# Estimates from a network trained on simulations

## LiCs3Cl6 in P21/c
ML-r2SCAN+rVV10 shifted to the HSE06 gap results
direct-transition absorption onset at α = 10 × 10⁴ cm⁻¹: 3.9 eV

## Sr2Mg2SnTe7 in Pna21
ML-r2SCAN+rVV10 shifted to the HSE06 gap results
direct-transition absorption onset at α = 10 × 10⁴ cm⁻¹: 1.8 eV

## Ag3BiS3 in R-3
ML-r2SCAN shifted to the HSE06 gap + spin-orbit coupling results
direct-transition absorption onset at α = 10 × 10⁴ cm⁻¹: 1.8 eV

## Al2WO4(SeO3)2 in Pnma
ML-r2SCAN shifted to the HSE06 gap results
direct-transition absorption onset at α = 10 × 10⁴ cm⁻¹: 5.5 eV